Approximate values from a learned model for known or invented materials (not calculations).

CuCa₆Sb₂ (P6̄2m, No. 189) was studied in ML-r2SCAN+rVV10, where its plasma energy ħω_p equals 1.55 eV.

Within ML-r2SCAN+rVV10, BaSe₂O₆ (P3̄1m, No. 162) is found to have a mean κ_lat at 300 K with no phonon–isotope scattering (r2SCAN phonon BTE) of 2.90 W/(m K).

HfNiAs (Pnma) was studied in ML-r2SCAN, where its plasma energy ħω_p equals 2.87 eV.

a TiRu/CdZnTe₂(110) stack was studied in ML-r2SCAN with HSE06 band edges (remark: this method failed a lab check), where its n-type Schottky barrier equals 0.44 eV.

Nb₄CaNa₃O₁₂(101) surface (P4₂mc, No. 105) was studied in ML-r2SCAN, where its surface energy γ equals 1.15 J/m².

Within ML-r2SCAN, Ti₆Sc₂CuN₇ (P4₃32, No. 212) is found to have a shear elastic modulus of 146 GPa.

Within ML-r2SCAN+rVV10, a Fe(110) coating on C49-type HfSi₂(101) (remark: this method failed a lab check) is found to have an interfacial work of separation of 3.82 J/m².

Within ML-r2SCAN, Pb₄MoZn₄TiO₁₂ (P3m1, No. 156) is found to have an E_f of -1.75 eV atom⁻¹.

a-SiO₂/NdO_x/a-HfO₂ (10.9×10¹⁴ Nd atoms/cm² in the interlayer) was studied in ML-r2SCAN (remark: a learned potential made the glass; this method failed a lab check; the HfO2 is largely crystalline), where its threshold-voltage change (ΔVTH) equals -0.574 V.

HfAs₂O₇ (Cmcm, No. 63) was studied in ML-HSE06, where its optical dielectric constant equals 2.91.

Within ML-r2SCAN+rVV10, the Fd3̄m ZnGa₂O₄(100)/P4₂/mnm TiO₂(100) interface (remark: this method failed a lab check) is found to have an interfacial work of separation of 2.01 J/m².

Sn₂Ag₂CaBa (P3̄m1, No. 164) was studied in ML-r2SCAN, where its predicted bandgap energy equals 0.00 eV.

Within ML-HSE06, Co on Cu's site in AgCu2PS4 (Pmn21) (remark: further charges may be stable) is found to have an E(0/+) - E_VBM of 0.98 eV.

RhCuIn₅AlLa₆ (Pc, No. 7) was studied in ML-r2SCAN, where its shear elastic modulus equals 25.4 GPa.

GaAgTeS (Cc, No. 9) was studied in ML-r2SCAN and r2SCAN+rVV10, where its optical dielectric constant equals 8.1.

a Zr₃Au/c-BN(110) stack was studied in ML-r2SCAN with HSE06 band edges (remark: this method failed a lab check), where its n-type Schottky barrier equals 3.12 eV.

β-Al0.25In0.5Ga1.25O3/β-In0.25Ga1.75O3 on β-Al0.25In0.25Ga1.5O3(010) was studied in an ML model of a dielectric-dependent hybrid with spin–orbit coupling (remark: this method failed a lab check), where its conduction band step from β-Al₀.₂₅In₀.₅Ga₁.₂₅O₃ to β-In₀.₂₅Ga₁.₇₅O₃ equals 0.05 eV.

V₁₆FeBi₁₅O₆₄ (I4̄m2, No. 119) was studied in ML-r2SCAN, where its effective mass of electrons equals 10.5 m0.

Within ML-r2SCAN, amorphous Sc₅₁W₃₇C₁₂ (mass density 2.552 g cm⁻³) (remark: a learned potential made the glass) is found to have a static dielectric constant of 17.1.

Within ML-r2SCAN, the Ni host with Y solute at T = 900 K is found to have a Gibbs free energy of grain boundary segregation of -1.66 eV.

Nb₅N₂(041) surface (C2/m, No. 12) was studied in ML-r2SCAN, where its surface energy γ equals 2.58 J/m².

AlBeZnPN₄ (Pna2₁, No. 33) (T/K = 300) was studied in ML-r2SCAN, where its monoisotopic lattice thermal conductivity equals 45 W/(m K).

TiCdN₂ (I4̄2d, No. 122) was studied in ML-r2SCAN, averaged at 300 K, over all directions, where its avg. mh* equals 1.22 m0.

Ba₄PI₅ (Immm, No. 71) was studied in ML-r2SCAN, where its E_f equals -1.95 eV atom⁻¹.